Neural-network predictions for known or invented materials (not simulated directly):

[ML-RPBE] zirconium cobalt tin oxide Zr2Co2Sn2O11 (Fd-3m), (210) facet: E_ads(H) from RPBE = -1.58 eV
[ML-r2SCAN and r2SCAN+rVV10] Zn2CaP2 (Cmc21): total (electronic + ionic) dielectric constant = 16.8
[ML-r2SCAN] barium magnesium silicide Ba3Mg4Si4 (Immm): bare plasma frequency ω_pl = 0.94 eV
[ML-r2SCAN with hybrid band edges] amorphous B0.9Mg0.1O1.45 on Si (remark: a learned potential made the glass; this method failed a lab check): electron injection barrier = 3.42 eV
[ML-HSE06] Ge2OsSi21O48 (P1): estimated band gap = 2.81 eV
[ML-r2SCAN, quasi-harmonic to first order] TiMn2Zn5FeCo (P-4m2): mean linear thermal expansion coefficient at 300 K from r2SCAN = 14.5 ×10⁻⁶ K⁻¹
[ML-r2SCAN+rVV10 with HSE06 band edges] HfN(100) contact to 1L-antimonene (remark: this method failed a lab check): electron Schottky barrier = 0.64 eV
[ML-r2SCAN] magnesium cobalt zinc boride Mg2Co5ZnB2 (P4/mbm), Mg_B + B_Mg antisite pair, charge: 0: total energy change on exchanging the positions of two nearby atoms = 2.13 eV
[ML-r2SCAN] lead platinum cobalt oxide PbPt4Co3O8 (Ibam): intraband plasma energy at the r2SCAN level = 2.21 eV
[ML-r2SCAN+rVV10] K4Pr3BiTe8 (R-3m): conduction-band effective mass = 0.49 m_e
[ML-r2SCAN] Rb4PoO4 (P-1): ΔE_f = -1.35 eV per atom
[ML-r2SCAN+rVV10] Pbcn FeAl3Si2(001) on Fm-3m PbTe(100) (remark: this method failed a lab check): work of separation W_sep = 1.24 J m⁻²